A fitted model's guesses:

[ML-GGA-PBEsol] Ti3GaN2 (space group P63/mmc): resistivity ρ at 300 K = 47 μΩ-cm
[ML-r²SCAN with HSE06 band edges] SrSiO3 (space group Pm-3m), Sr on Si's site (remark: further charges may be stable): (0/-1) defect level above the top of the valence band = 0.92 eV
[ML-r²SCAN+rVV10] HfAlOxNy glass (Hf:Al = 85:15, O:N = 54:46) (remark: a learned potential made the glass): Young modulus = 167 GPa
[ML-r²SCAN+rVV10 with HSE06 band edges] Zn2SnO4(101) [spinel (111)] contacted by Sb(0001) (remark: this method failed a lab check): Ec − EF at the interface = 0.67 eV
[ML-r²SCAN] amorphous Si78Ti16Al6 oxynitride with 26% N (remark: a learned potential made the glass): predicted E_gap (incl. tail states) = 2.08 eV
[ML-HSE06] orthorhombic strontium vanadium selenide (SrVSe3) (space group #36): predicted VBM–CBM gap = 0.64 eV
[ML-r²SCAN] trigonal Nb3TaHf4PC4S3(01-13) surface (space group #156): surface formation energy = 1.61 J m-2
[ML-r²SCAN+rVV10] ZnInAsTe (space group Pca21), (010) surface: E_vac − E_VBM = 5.20 eV